| Compound | Method | Remark | Work of interfacial separation per unit area [J/m²] |
|---|---|---|---|
| Ta3N5(011) (pseudobrookite type) with a Ru(0001) overlayer | ML-r2SCAN+rVV10 | this method failed a lab check | 2.24 |
| VB(111) (CrB type) with a Cu(001) overlayer | ML-r2SCAN+rVV10 | this method failed a lab check | 3.81 |
| Cr(110) on VC(001) (rock salt structure) | ML-r2SCAN+rVV10 | this method failed a lab check | 3.45 |
| Ta3N5(110) (pseudobrookite type) with a CoAl(110) overlayer | ML-r2SCAN+rVV10 | this method failed a lab check | 1.88 |
| LaInO3(001) (orthorhombic perovskite type) with an Al(111) overlayer | ML-r2SCAN+rVV10 | this method failed a lab check | 1.81 |
| Ta2C(0001) (anti-CdI2 type) with a Pt(001) overlayer | ML-r2SCAN+rVV10 | this method failed a lab check | 6.35 |
| Pt3Sn(111) on SrF2(110) (fluorite structure) | ML-r2SCAN+rVV10 | this method failed a lab check | 0.54 |
| La2O3(0001) (A-type sesquioxide type) with a W(110) overlayer | ML-r2SCAN+rVV10 | this method failed a lab check | 1.62 |
| BaWO4(101) (scheelite type) with a Sc(0001) overlayer | ML-r2SCAN+rVV10 | this method failed a lab check | 1.16 |
| HfC(001) (rock salt type) with a CuAu(101) overlayer | ML-r2SCAN+rVV10 | this method failed a lab check | 2.22 |
| BaO-terminated BaTiO3(001) (cubic perovskite type) with a Pd(001) overlayer | ML-r2SCAN+rVV10 | this method failed a lab check | 0.96 |
| Ta2B(101) (CuAl2 type) with a Hf(0001) overlayer | ML-r2SCAN+rVV10 | this method failed a lab check | 4.46 |
| SiO2(0001) (quartz structure) with a Co(0001) overlayer | ML-r2SCAN+rVV10 | this method failed a lab check | 0.30 |
| Cd(0001) on HfO2(111) (baddeleyite structure) | ML-r2SCAN+rVV10 | this method failed a lab check | 0.53 |
| TaN-terminated Ta2N(11−21) (ε-Fe2N type) with a Pd(001) overlayer | ML-r2SCAN+rVV10 | this method failed a lab check | 4.62 |
| Cr(110) on LiF(110) (rock salt structure) | ML-r2SCAN+rVV10 | this method failed a lab check | 0.75 |
| ZnWO4(010) (wolframite type) with a Sr(111) overlayer | ML-r2SCAN+rVV10 | this method failed a lab check | 1.63 |
| La2SiO5(−101) (X1 oxyorthosilicate type) with a Sn(100) overlayer | ML-r2SCAN+rVV10 | this method failed a lab check | 0.60 |
| KCl(001) (rock salt type) with a Pb(111) overlayer | ML-r2SCAN+rVV10 | this method failed a lab check | 0.23 |
| Mo2C(101) (ζ-Fe2N type) with a Cu3Au(111) overlayer | ML-r2SCAN+rVV10 | this method failed a lab check | 3.12 |
| YTaO4(010) (M′-fergusonite type) with a Zn(0001) overlayer | ML-r2SCAN+rVV10 | this method failed a lab check | 0.42 |
| KCl(001) (rock salt type) with a CuPd(110) overlayer | ML-r2SCAN+rVV10 | this method failed a lab check | 0.52 |
| Pd(111) on Hf-ended HfB2(0001) (aluminium diboride structure) | ML-r2SCAN+rVV10 | this method failed a lab check | 5.66 |
| Os(0001) on SrMoO3(110) (cubic perovskite structure) | ML-r2SCAN+rVV10 | this method failed a lab check | 2.37 |